According to ML-r²SCAN+D3, a-Ge–As–Te–Se (4 at.% Ge, 54 at.% As, 18 at.% Te and 24 at.% Se) (remark: a learned potential made the glass) has a per-atom formation energy of 0.06 eV/atom. At the ML-r²SCAN level, a-SrSiTiOx (Sr:Si:Ti = 50:40:10) (remark: a learned potential made the glass) shows a per-atom formation energy of -3.21 eV/atom. According to ML-r²SCAN, a-TaSiOx (Ta:Si = 54:46) (remark: a learned potential made the glass) has a per-atom formation energy of -2.93 eV/atom. At the ML-r²SCAN+D3 level, a-Ga–As–Sb–Se (9 at.% Ga, 16 at.% As, 41 at.% Sb and 34 at.% Se) (remark: a learned potential made the glass) shows a per-atom formation energy of -0.14 eV/atom. At the ML-r²SCAN+D3 level, a-Si–As–Se (6 at.% Si, 31 at.% As and 63 at.% Se) (remark: a learned potential made the glass) shows a per-atom formation energy of -0.09 eV/atom. According to ML-r²SCAN+D3, amorphous Si20Ge16Se44Te20 (remark: a learned potential made the glass) has a per-atom formation energy of -0.19 eV/atom. At the ML-r²SCAN level, a-YSiOx (Y:Si = 53:47) (remark: a learned potential made the glass) shows a per-atom formation energy of -3.40 eV/atom. At the ML-r²SCAN level, amorphous Al42Y37La15Si6 oxide (remark: a learned potential made the glass) shows a per-atom formation energy of -3.46 eV/atom. According to ML-r²SCAN+D3, a-Sb–Te (12 at.% Sb and 88 at.% Te) (remark: a learned potential made the glass) has a per-atom formation energy of 0.08 eV/atom. According to ML-r²SCAN, a-TiAlSiOx (Ti:Al:Si = 55:34:11) (remark: a learned potential made the glass) has a per-atom formation energy of -2.98 eV/atom. According to ML-r²SCAN, a-Si-La-Ta-O-N (cation ratio Si:La:Ta = 53:42:5, N/(N+O) = 0.4) (remark: a learned potential made the glass) has a per-atom formation energy of -2.50 eV/atom. According to ML-r²SCAN, amorphous Si79Mg11Ta10 oxide (remark: a learned potential made the glass) has a per-atom formation energy of -2.91 eV/atom. At the ML-r²SCAN level, amorphous As92Ta8 oxide (remark: a learned potential made the glass) shows a per-atom formation energy of -1.89 eV/atom. According to ML-r²SCAN, amorphous Ta52Ti34Si14 oxide (remark: a learned potential made the glass) has a per-atom formation energy of -2.85 eV/atom. According to ML-r²SCAN, a-AlYSiOx (Al:Y:Si = 49:26:25) (remark: a learned potential made the glass) has a per-atom formation energy of -3.26 eV/atom. According to ML-r²SCAN+D3, a-Ge–As–Te–O (12 at.% Ge, 20 at.% As, 40 at.% Te and 28 at.% O) (remark: a learned potential made the glass) has a per-atom formation energy of -0.34 eV/atom.